1. amorphous Fe-B-Co (24 at.% B and 12 at.% Co, balance Fe): ML-r²SCAN (remark: a learned potential made the glass; the modulus is about 15% above a fully relaxed glass's) Young modulus 188 GPa
2. amorphous Ge-Se-Sb-Te (27 at.% Se, 24 at.% Sb and 11 at.% Te, balance Ge): ML-r²SCAN+rVV10 (remark: a learned potential made the glass) Young modulus 31.9 GPa
3. amorphous Hf80Y10Sr10 oxide: ML-r²SCAN+rVV10 (remark: a learned potential made the glass) Young modulus 132 GPa
4. amorphous S-In-Ga-Se (13 at.% In, 4 at.% Ga and 3 at.% Se, balance S): ML-r²SCAN+rVV10 (remark: a learned potential made the glass) Young modulus 18.6 GPa
5. amorphous Zr85Al15 oxide: ML-r²SCAN+rVV10 (remark: a learned potential made the glass) Young modulus 142 GPa
6. amorphous Si61Al20B19 oxide: ML-r²SCAN+rVV10 (remark: a learned potential made the glass) Young modulus 62 GPa
7. amorphous Al38Y29Hf23B10 oxide: ML-r²SCAN+rVV10 (remark: a learned potential made the glass) Young modulus 127 GPa
8. amorphous W-Ir-Al (34 at.% Ir and 6 at.% Al, balance W): ML-r²SCAN (remark: a learned potential made the glass; the modulus is about 15% above a fully relaxed glass's) Young modulus 219 GPa
9. amorphous Se67Al27Pb6 oxynitride with 88% N: ML-r²SCAN+rVV10 (remark: a learned potential made the glass) Young modulus 58 GPa
10. amorphous Sn21Ge5Si47Se27: ML-r²SCAN+rVV10 (remark: a learned potential made the glass) Young modulus 54 GPa
11. amorphous Ni68Ti32 oxide: ML-r²SCAN+rVV10 (remark: a learned potential made the glass) Young modulus 115 GPa
12. amorphous S-Ge-Se-Si (33 at.% Ge, 12 at.% Se and 4 at.% Si, balance S): ML-r²SCAN+rVV10 (remark: a learned potential made the glass) Young modulus 20.1 GPa
13. amorphous Hf64W28Al8 oxide: ML-r²SCAN+rVV10 (remark: a learned potential made the glass) Young modulus 95 GPa
14. amorphous Ba-Sr-O (cation ratio Ba:Sr = 71:29): ML-r²SCAN+rVV10 (remark: a learned potential made the glass) Young modulus 38.4 GPa
15. amorphous Pt-Ti-H (42 at.% Ti and 4 at.% H, balance Pt, density 2.595 g/cm³): ML-r²SCAN+rVV10 (remark: a learned potential made the glass) Young modulus 153 GPa
16. amorphous Ta77Zr18Si5 oxide: ML-r²SCAN+rVV10 (remark: a learned potential made the glass) Young modulus 95 GPa